Estimates from a network trained on simulations for real and hypothetical materials.

Task: estimate the ML-r2SCAN+rVV10 with HSE06 band edges result for Mg on S's site in Cs2MgS3 (P21/c) (in the growth that favours it most) (remark: further charges may be stable).
Answer: ΔH_f (E_F = E_VBM + E_g/2) 3.2 eV

Q: What does ML-r2SCAN with HSE06 band edges give for F_{Te} in orthorhombic TeO₂ (P2₁2₁2₁) (in the growth that favours it most) (remark: further charges may be stable)?
A: The ΔH_f (E_F = E_VBM + E_g/2) is 2.3 eV.

Task: estimate the ML-r2SCAN with HSE06 band edges result for Se on P's site in AlSiP (P3m1) (in the growth that favours it most) (remark: further charges may be stable).
Answer: ΔH_f (E_F = E_VBM + E_g/2) 0.1 eV

Task: estimate the ML-r2SCAN+rVV10 with HSE06 band edges result for Se vacancy in BaTeSe2 (Pm) (in the growth that favours it most) (remark: further charges may be stable).
Answer: ΔH_f (E_F = E_VBM + E_g/2) 0.9 eV

Task: estimate the ML-r2SCAN with HSE06 band edges result for Be vacancy in Sr2Be2As3 (C2/m) (in the growth that favours it most) (remark: further charges may be stable).
Answer: ΔH_f (E_F = E_VBM + E_g/2) 0.5 eV

Q: What does ML-r2SCAN+rVV10 with HSE06 band edges give for V_{Mn} in tetragonal KCuMnS₂ (I4̄m2) (in the growth that favours it most) (remark: further charges may be stable)?
A: The ΔH_f (E_F = E_VBM + E_g/2) is 0.1 eV.

Task: estimate the ML-r2SCAN with HSE06 band edges result for Pt_{F} in monoclinic SrCF (C2/m) (in the growth that favours it most) (remark: further charges may be stable).
Answer: ΔH_f (E_F = E_VBM + E_g/2) 3.1 eV

Task: estimate the ML-r2SCAN with HSE06 band edges result for Cu_{Nb} in tetragonal RaCuNbS₄ (I4̄) (in the growth that favours it most) (remark: further charges may be stable).
Answer: ΔH_f (E_F = E_VBM + E_g/2) 1.6 eV

Q: What does ML-r2SCAN+rVV10 with HSE06 band edges give for Bi_{Se} in monoclinic Sb₂Se₃ (C2/m) (in the growth that favours it most) (remark: further charges may be stable)?
A: The ΔH_f (E_F = E_VBM + E_g/2) is 0.9 eV.

Q: What does an ML model of the study of a defect (r2SCAN+rVV10, against HSE06's band edges) give for Hᵢ in cubic SnTe (P2₁3) (remark: further charges may be stable)?
A: The E_f(defect) at E_F = (E_V + E_C)/2 for the most favorable chemical potentials is 1.5 eV.

Task: estimate the ML model of the study of a defect (r2SCAN, against HSE06's band edges) result for Agᵢ in monoclinic Sc₂Se₂S (C2/m) (remark: further charges may be stable).
Answer: E_f(defect) at E_F = (E_V + E_C)/2 for the most favorable chemical potentials 0.2 eV

Q: What does an ML model of the study of a defect (r2SCAN, against HSE06's band edges) give for Nᵢ in trigonal Sr₉Sn₃O₂ (P3̄m1) (remark: further charges may be stable)?
A: The E_f(defect) at E_F = (E_V + E_C)/2 for the most favorable chemical potentials is 0.4 eV.

Task: estimate the ML-r2SCAN+rVV10 with HSE06 band edges result for V_{As} in rhombohedral BiAsS₃ (R3m) (in the growth that favours it most) (remark: further charges may be stable).
Answer: ΔH_f (E_F = E_VBM + E_g/2) 0.3 eV

Q: What does ML-r2SCAN with HSE06 band edges give for Zr_{La} in rhombohedral La₆WO₁₂ (R3̄) (in the growth that favours it most) (remark: further charges may be stable)?
A: The ΔH_f (E_F = E_VBM + E_g/2) is -0.3 eV.

Q: What does ML-r2SCAN with HSE06 band edges give for V_{Ge} in monoclinic Ge₂TeS₆ (P2₁/c) (in the growth that favours it most) (remark: further charges may be stable)?
A: The ΔH_f (E_F = E_VBM + E_g/2) is 1.2 eV.

Task: estimate the ML model of the study of a defect (r2SCAN, against HSE06's band edges) result for Hᵢ in orthorhombic InS (Pnnm) (remark: further charges may be stable).
Answer: E_f(defect) at E_F = (E_V + E_C)/2 for the most favorable chemical potentials 1.3 eV